Machine-learning estimates for materials that may not exist.

When the cesium lead chloride Cs2PbCl4 (No. 62) is calculated with ML-r2SCAN+rVV10, the modulus of rigidity (G) is 5.7 GPa.